Calculated results with some random noise added

Calculations on F at an O site beside B replacing a Mg atom in rock-salt MgO with approximate HSE06 (remark: B_Mg–F_O can rearrange into a lower defect) yield a binding energy of the 0 complex of 1.36 eV.